Rough figures, taken from calculations and perturbed at random

monoclinic HfO2 (space group P21/c), W on Hf's site next to a vacancy of O / approximate HSE06 / binding energy (positive if they attract) (W_Hf(0) + v_O(0) → W_Hf–v_O(0)) 0.77 eV
monoclinic ZrO₂, As diffusing interstitially, 1- charge state / approximate r2SCAN / migration barrier (within the (1 0 0) plane) 1.63 eV
Si, complex of a substitutional Sn atom and an interstitial H atom / approximate HSE06 / binding energy (positive if they attract) (Sn_Si(0) + H_i(-1) → Sn_Si–H_i(-1)) 0.05 eV
alpha-Al₂O₃, complex of substitutional Ge on the Al site and substitutional Hf on the Al site / approximate HSE06 / transition level above valence band (0/-1) 6.58 eV
SiC (space group P63mc), Sn migration by the vacancy mechanism, 4H, on Si's site, paired with a vacancy of Si, charge -2, unpaired electrons: 2 / approximate r2SCAN / migration barrier (within the (0 0 1) plane) 2.68 eV
zinc-blende BN, diffusion of the Sc_B-Vac_B complex, 3- charge state / approximate r2SCAN / migration barrier (in all three dimensions) 4.61 eV
monoclinic HfZrO₄ (space group Pc), complex of substitutional F on the O site and a Hf vacancy defect, long-range-ordered alloy / approximate HSE06 (remark: F_O–v_Hf can rearrange into a lower defect; v_Hf can rearrange into a lower defect) / binding energy (positive if they attract) (F_O(+1) + v_Hf(-4) → F_O–v_Hf(-3)) 1.67 eV
wurtzite GaN (space group P63mc), As on N's site next to O on N's site / approximate HSE06 / transition level above valence band (+2/+1) 0 eV
α-quartz SiO₂ (space group P3₂21), complex of substitutional C on the O site and substitutional Mg on the Si site / approximate HSE06 (remark: C_O–Mg_Si(+1) may not be converged) / binding energy (positive if they attract) (Fermi level at mid-gap) 2.81 eV
diamond-cubic Ge (space group Fd-3m), Bi on Ge's site next to interstitial H / approximate HSE06 / binding energy (positive if they attract) (Fermi level at mid-gap) 1.25 eV
cubic Y₂O₃, complex of substitutional Si on the Y site and substitutional Zr on the Y site / approximate HSE06 / transition level above valence band (+2/0) 4.93 eV
wurtzite AlN (space group P63mc), C on N's site next to Zn on Al's site / approximate HSE06 (remark: C_N–Zn_Al(+3) has rearranged away from the named sites) / binding energy (positive if they attract) (C_N(+3) + Zn_Al(0) → C_N–Zn_Al(+3)) 3.33 eV
bixbyite In₂O₃ (space group Ia3̄), complex of substitutional Zr on the In site and an In vacancy defect / approximate HSE06 (remark: Zr_In–v_In(+2) can rearrange into a lower defect; the host may rearrange around Zr_In–v_In(+2); the host may rearrange around Zr_In–v_In(+1)) / transition level above valence band (+2/+1) 0.6 eV
2H-MoS₂, complex of substitutional P on the S site and a S vacancy defect / approximate HSE06 (remark: P_S–v_S(-2) has its parts in two layers; P_S–v_S(-3) has its parts in two layers) / transition level below conduction band (-2/-3) -0.45 eV
tetragonal GeO₂, complex of substitutional Si on the Ge site and a Ge vacancy defect / approximate HSE06 (remark: Si_Ge–v_Ge(+2) can rearrange into a lower defect; Si_Ge–v_Ge can rearrange into a lower defect; v_Ge(0) can rearrange into a lower defect; the host may rearrange around v_Ge(0); v_Ge can rearrange into a lower defect) / binding energy (positive if they attract) (Si_Ge(0) + v_Ge(0) + 2 h⁺ → Si_Ge–v_Ge(+2)) 0.66 eV